# Surrogate-model predictions for possibly hypothetical materials (not simulated directly)

amorphous Mg62Al26Si12 oxide; ML-DFT-r2SCAN (remark: a learned potential made the glass); formation energy: -2.93 eV/atom
trigonal germanium(IV) nitride (space group #159), interstitial Ge (Ge_i); ML-DFT-HSE06 (remark: further charges may be stable); transition level above valence band (+1/0): 3.18 eV
WAlGe (space group P3212); ML-DFT (LDA); shear modulus: 124 GPa
Cs2Cu2In2S5 (space group I-4), (101) surface; ML-r2SCAN+rVV10; surface energy: 0.42 J/m2